Estimates, from a fitted model

Columns: ML-estimated lattice constant a [Å]; ML-estimated microhardness [gigapascals]
SrBi2As2 (I4/mmm) | 5.257, 1.78
KB(CO)4 (I41/a, #88) | 8.32, 3.78
Cu2Ni2Ir (I4/mmm, #139) | 2.938, 2.79
LaBAu3 (Pm-3m) | 5.018, 3.33
CuBi12P4S12Br (P31c, #159) | 9.55, 1.20
NdIO (P4/nmm, #129) | 4.090, 2.76
Rb2KSmCl6 (Fm-3m) | 10.84, 0.52
Rb2NaNdF6 (Fm-3m, #225) | 8.85, 1.36
CsTa3Br3Cl4 (P31c, #159) | 8.93, 1.85
Ag2CdI4 (I-4) | 6.46, 0.52
CsNaO (I-4m2) | 4.377, 1.49
TlWF6 (R-3, #148) | 7.43, 1.50
Mg2Sb3Se14Y3 (R-3m) | 7.40, 1.89
Bi2Dy6Se (P-62m, #189) | 8.51, 2.36
Ba4NaPdO8 (I4/mmm, #139) | 8.49, 5.5
AlGa (P63/mmc, #194) | 4.497, 2.18